Estimates, from a fitted model

ML-estimated band gap [eV]
Y0.03Ca0.97O (yttrium calcium oxide), 6.7
Cs0.6Rb1.4Sn2I3Br3, 1.7
Li2 O3 Se1, 5.3
Al0.11Ga0.89N, 3.6
Ge1 O6 S2, 5.8
Y2Si1.7Ge0.3O7, 6.6
Cu1.9Na0.1Al2Te3Se, 2.2
K2Ag2SnO4 (potassium silver tin oxide), 2.5
Er2As3C0.42N6.58, 3.0
Rb3GdBr6 (rubidium gadolinium bromide), 4.7
Cu2ZnSn0.68Si0.32Se4, 1.2
Ni0.8Cd0.2S (nickel cadmium sulfide), 0.76
Cu1 Li3 N1 Nb2 O10, 2.5
Fe1 Na1 S8 W2, 1.4
Gd1 Ge1 K1 Se4, 2.3
Sr4MoCl6O4, 3.4